Estimates from a network trained on simulations (not first-principles results).

* monolayer PbI2 contacted by Pd(110): ML-r2SCAN+rVV10 unrelaxed work of separation 1.5 J/m²
* Y3CoAl3 (space group Imm2), neutral Y vacancy, Y-rich: ML-r²SCAN defect formation energy 2.6 eV
* V2Sr2BaO8 (space group R-3m): ML-r²SCAN electronic permittivity 3.7
* amorphous B70La30 oxide: ML-r2SCAN+rVV10 (remark: a learned potential made the glass) formation energy -3.0 eV/atom
* a-ZrO2/crystalline Ta3MoN4 interface, interfacial oxygen 7 nm⁻²: ML-r²SCAN (remark: a learned potential made the glass; this method failed a lab check) effective work function 5.0 eV
* Al8In3SbN12 (space group P1): ML-r²SCAN predicted band gap 1.0 eV
* Ca2RhB10 (space group P4/nbm): ML-r²SCAN predicted band gap 0.0 eV
* non-crystalline (Y2O3)0.275(Al2O3)0.252(SiO2)0.473: ML-r²SCAN (remark: a learned potential made the glass) predicted gap with tail states 4.5 eV
* BiCa2F6 (01-1) (space group P-1), from the bulk band edges: ML-HSE06 ionization potential 5.0 eV
* monolayer ZrNCl contacted by Ag(111): ML-r2SCAN+rVV10 unrelaxed work of separation 0.4 J/m²
* Hf2Nb3Si4 (space group P21/c): ML-r²SCAN bulk modulus 187 GPa
* ScInN2 (space group Cmmm), paired Sc-on-In and In-on-Sc antisites, charge: 0: ML-r²SCAN energy to exchange two nearby atoms 0.0 eV
* cordierite (Al4Mg2Si5O18), Li_Mg defect, at the chemical potential limit most favorable to the defect: ML-r2SCAN with HSE06 band edges (remark: further charges may be stable) formation energy with Fermi level in mid gap 0.4 eV
* non-crystalline Hf0.72Al0.28O1.724N0.091: ML-r2SCAN with HSE06's shift (remark: a learned potential made the glass; this method failed a lab check) predicted Tauc gap 4.8 eV
* MoS2(0001) (P63/mmc) grown on GaN(110) (F-43m), lattice match 2: ML-r2SCAN+rVV10 with HSE06 band edges valence offset (film less substrate) 0.8 eV
* SiP2S (011) (space group Pmmn): ML-r²SCAN work function 5.1 eV